# Output of a DFT surrogate for possibly hypothetical materials

Crystal & Space group & Functional & Imaginary dielectric function ε$_2$ (interband only) at 1 eV \\
\hline
La2IrLu & P21/m & ML-r²SCAN & 36 \\
monoclinic Ba$_4$Br$_5$Cl & C2/m, monoclinic & ML-r2SCAN+rVV10 & 2.1 \\
hexagonal Y$_3$Pt$_2$ZnIn$_3$ & P$\bar{6}$2m, hexagonal & ML-r²SCAN & 33 \\
tetragonal PtZrPd$_2$Cu$_2$Ga$_2$ & P$\bar{4}$m2, tetragonal & ML-r²SCAN & 27 \\
InZrNi & P4/mmm & ML-r²SCAN & 30 \\
tetragonal La$_3$ZnTi$_2$ & P4/mmm, tetragonal & ML-r²SCAN & 49 \\
orthorhombic Sc$_3$Hf$_2$Zn$_3$ & Immm, orthorhombic & ML-r²SCAN & 25 \\
orthorhombic HfZr$_2$Cu$_3$Ga$_3$ & Amm2, orthorhombic & ML-r²SCAN & 37 \\
cubic HfCoCuAl & F$\bar{4}$3m, cubic & ML-r²SCAN & 39 \\
orthorhombic InCoAl$_2$ & Cmcm, orthorhombic & ML-r²SCAN & 27 \\
orthorhombic TaReAs & Pnma, orthorhombic & ML-r²SCAN & 32 \\
orthorhombic Cu$_2$PtSe$_4$ & Imma, orthorhombic & ML-r²SCAN & 19 \\
orthorhombic YIr & Cmcm, orthorhombic & ML-r²SCAN & 39 \\
orthorhombic Ta$_4$InAlC$_2$ & Amm2, orthorhombic & ML-r²SCAN & 28 \\
Ba2Ca4Rh & I4/mmm & ML-r²SCAN & 26 \\
Ir2WGa & Fm-3m & ML-r²SCAN & 19 \\
orthorhombic La$_4$In$_8$Si$_4$Pd$_3$Pt & Cmcm, orthorhombic & ML-r²SCAN & 29 \\
tetragonal Cs$_2$Mn$_3$Ga$_4$Al & P$\bar{4}$m2, tetragonal & ML-r²SCAN & 21 \\
tetragonal Y$_3$Sc$_5$Al$_4$Pd$_2$C$_8$ & I4/mmm, tetragonal & ML-r²SCAN & 17 \\
orthorhombic HfNi$_5$P$_2$ & Immm, orthorhombic & ML-r²SCAN & 32 \\
SmSc2Ge2 & I4/mmm, no. 139 & ML-r²SCAN & 16 \\
tetragonal Er$_2$MnIn$_6$ & I4/m, tetragonal & ML-r²SCAN & 45 \\
rhombohedral La$_4$BiTe$_3$ & R$\bar{3}$m, rhombohedral & ML-r2SCAN+rVV10 & 1.7 \\
tetragonal La$_6$Sn$_2$Ge$_6$Pd$_{15}$Au$_4$ & I$\bar{4}$m2, tetragonal & ML-r²SCAN & 30 \\